Estimated by a model fitted to DFT

cubic La(100) on a BaAg$_5$(11-21) substrate was studied in estimated r²SCAN+rVV10, where its work per unit area to separate the interface into two free surfaces equals 1.84 J/m2. Within estimated r²SCAN+rVV10, Ce(001) on SnO2(100) (rutile structure) (remark: this method failed a lab check: a work of adhesion's change between two substrates) is found to have a reversible work per unit area to separate the interface into two free surfaces of 5.25 J/m2. IrO$_2$(100) on a PrN(100) substrate was studied in estimated r²SCAN+rVV10 (remark: this method failed a lab check: work of separation), where its work per unit area to separate the interface into two free surfaces equals 2.46 J/m2. the Ni(111)–Ti-terminated Mn5Si3-type Ti$_5$Si$_3$(10−11) interface was studied in estimated r²SCAN+rVV10 (remark: this method has passed no lab check, and failed one on pairs that react), where its reversible work per unit area to separate the interface into two free surfaces equals 4.28 J/m2. Within estimated r²SCAN+rVV10, Ti(0001) on a ScRh$_3$(110) substrate is found to have a work per unit area to separate the interface into two free surfaces of 5.67 J/m2. Within estimated r²SCAN+rVV10, Pt(111) on a HfN(100) substrate is found to have a work per unit area to separate the interface into two free surfaces of 4.29 J/m2. Zn$_2$PN$_3$(100) on a CdP$_2$(010) substrate was studied in estimated r²SCAN+rVV10, where its work per unit area to separate the interface into two free surfaces equals 0.79 J/m2. P42/mnm CoGa3(100) on P63mc ZnO(10-10) was studied in estimated r²SCAN+rVV10 (remark: this method failed a lab check: work of separation), where its work per unit area to separate the interface into two free surfaces equals 1.5 J/m2. MoP(10-10) on a GaF$_3$(01-12) substrate was studied in estimated r²SCAN+rVV10 (remark: this method failed a lab check: work of separation), where its work per unit area to separate the interface into two free surfaces equals 0.42 J/m2. Within estimated r²SCAN+rVV10, Ta$_3$AlC$_2$(0001) on a KLaTe$_2$(11-20) substrate (remark: this method failed a lab check: work of separation) is found to have a work per unit area to separate the interface into two free surfaces of 1.42 J/m2. Within estimated r²SCAN+rVV10, TiRe(110) on a Ta$_3$N$_5$(001) substrate (remark: this method failed a lab check: work of separation) is found to have a work per unit area to separate the interface into two free surfaces of 3.52 J/m2. Within estimated r²SCAN+rVV10, MgTi$_2$O$_5$(110) on a Ba$_2$OTe(001) substrate is found to have a work per unit area to separate the interface into two free surfaces of 0.79 J/m2.